Q: What does ML-r2SCAN+D3 give for non-crystalline Ge₇As₃₉Se₅₄ (at.%) (remark: a learned potential made the glass)?
A: The predicted gap without tail states is 1.70 eV.

Q: What does ML-HSE give for non-crystalline Ge₂₄As₁₈Te₅₈ (at.%) (remark: a learned potential made the glass)?
A: The predicted gap without tail states is 1.32 eV.

Task: estimate the ML-r²SCAN result for non-crystalline SiO₂–Sc₂O₃–Y₂O₃ (56.1 mol% SiO₂, 22.3 mol% Sc₂O₃, 21.6 mol% Y₂O₃) (remark: a learned potential made the glass).
Answer: predicted gap with tail states 4.43 eV

Task: estimate the ML-r²SCAN result for non-crystalline Y₂O₃–Al₂O₃–SiO₂ (35.7 mol% Y₂O₃, 23 mol% Al₂O₃, 41.3 mol% SiO₂) (remark: a learned potential made the glass).
Answer: predicted gap with tail states 4.48 eV

Q: What does ML-HSE give for non-crystalline Ga₅₁Ge₁₇As₃₂ (at.%) (remark: a learned potential made the glass)?
A: The predicted gap without tail states is 1.85 eV.

Task: estimate the ML-r²SCAN result for non-crystalline Si₀.₅₄Sc₀.₄₆O₁.₂₄N₀.₃₅ (remark: a learned potential made the glass).
Answer: predicted gap with tail states 3.33 eV

Task: estimate the ML-r2SCAN+D3 result for amorphous Ge13Te7Se28S52 (remark: a learned potential made the glass).
Answer: predicted gap without tail states 1.90 eV

Task: estimate the ML-r2SCAN+D3 result for amorphous Ge23As13Se64 (remark: a learned potential made the glass).
Answer: predicted gap without tail states 1.74 eV

Q: What does ML-r²SCAN give for non-crystalline Si₀.₅₄Sr₀.₂₉Ta₀.₁₇O₁.₁₅N₀.₄₃ (remark: a learned potential made the glass)?
A: The predicted gap with tail states is 2.94 eV.

Task: estimate the ML-r²SCAN result for non-crystalline SiO₂–TiO₂ (82 mol% SiO₂, 18 mol% TiO₂) (remark: a learned potential made the glass).
Answer: predicted gap with tail states 3.85 eV

Task: estimate the ML-r²SCAN result for non-crystalline Ga₂O₃–SrO (88.7 mol% Ga₂O₃, 11.3 mol% SrO) (remark: a learned potential made the glass).
Answer: predicted gap with tail states 3.17 eV

Task: estimate the ML-HSE result for non-crystalline Ta₀.₆₆Al₀.₃₄O₁.₃₁N₀.₅₆ (remark: a learned potential made the glass).
Answer: predicted gap with tail states 3.41 eV

Q: What does ML-r²SCAN give for non-crystalline Si₀.₆₆Sc₀.₂Mg₀.₀₇Ta₀.₀₇O₁.₂₇N₀.₄ (remark: a learned potential made the glass)?
A: The predicted gap with tail states is 3.19 eV.

Task: estimate the ML-HSE result for non-crystalline Ge₂₉Si₁₄Se₅₇ (at.%) (remark: a learned potential made the glass).
Answer: predicted gap without tail states 2.24 eV

Q: What does ML-HSE give for non-crystalline As₁₃Te₈₀S₇ (at.%) (remark: a learned potential made the glass)?
A: The predicted gap without tail states is 1.20 eV.

Q: What does ML-r²SCAN give for non-crystalline SiO₂–Al₂O₃–Y₂O₃ (56.1 mol% SiO₂, 27.3 mol% Al₂O₃, 16.5 mol% Y₂O₃) (remark: a learned potential made the glass)?
A: The predicted gap with tail states is 4.55 eV.